H16C18IO3 (space group #5) | ML-r2SCAN+rVV10 | shear modulus G: 5 GPa
Sc4AsSe3(010) surface (space group #65) | ML-DFT-r2SCAN | surface energy per unit area: 0.6 J/m²